Values estimated by a neural network (not first-principles results).

We ran ML-HSE06 with spin–orbit coupling on silicon/Al$_{0.25}$Ga$_{0.75}$As grown on AlP$_{0.75}$Sb$_{0.25}$(001) (remark: this method failed a lab check) and found that its valence band step from Al$_{0.25}$Ga$_{0.75}$As to Si is -0.01 eV.

We ran ML-HSE06 with spin–orbit coupling on zinc telluride/Zn$_{0.0625}$Cd$_{0.9375}$Se grown on In$_{0.9375}$Al$_{0.0625}$As(001) (remark: this method failed a lab check) and found that its conduction band step from ZnTe to Zn$_{0.0625}$Cd$_{0.9375}$Se is -1.40 eV.

We ran ML-r²SCAN+rVV10 on Ba$_4$Ra$_2$Mn$_6$Sb$_6$O$_3$ (space group No. 2) (for T = 300 K) and found that its lattice thermal conductivity κ$_l$ in the absence of isotopic disorder is 2.02 W/(m·K).

We ran ML-r²SCAN+rVV10 with HSE06 band edges on P42/mnm SnO2(100) on Pnma Ca2GeO4(010) and found that its valence band step from Ca$_2$GeO$_4$ to SnO$_2$ is -0.34 eV.